Machine-learning estimates, not calculations

Task: estimate the surrogate r²SCAN+rVV10 result for cubic ZrO2(110) deposited on cubic YN(100).
Answer: interfacial work of separation 2 J/m²

Task: estimate the surrogate r²SCAN+rVV10 result for hexagonal Na3As(0001) deposited on cubic GaN(110).
Answer: interfacial work of separation 1.2 J/m²

Q: What does surrogate r²SCAN+rVV10 give for rock-salt HoAs(100) deposited on hexagonal Na3P(0001) (remark: this method failed a lab check: work of separation)?
A: The interfacial work of separation is 0.6 J/m².

Task: estimate the surrogate r²SCAN+rVV10 result for cubic LaNi2(110) deposited on cubic Xe(110) (remark: this method failed a lab check: work of separation).
Answer: interfacial work of separation 0.2 J/m²

Q: What does surrogate r²SCAN+rVV10 give for cubic HfRu(110) deposited on cubic LuRh2(111)?
A: The interfacial work of separation is 4.5 J/m².

Task: estimate the surrogate r²SCAN+rVV10 result for cubic LaH2(110) deposited on cubic BaNbO3(100).
Answer: interfacial work of separation 1.4 J/m²

Q: What does surrogate r²SCAN+rVV10 give for the BaWO4(101)–Sb(0001) interface (remark: this method failed a lab check: a work of adhesion's change between two substrates)?
A: The interfacial work of separation is 0.2 J/m².

Q: What does surrogate r²SCAN+rVV10 give for tetragonal Mo2B(101) deposited on rhombohedral CuRhO2(10-14) (remark: this method failed a lab check: work of separation)?
A: The interfacial work of separation is 3.6 J/m².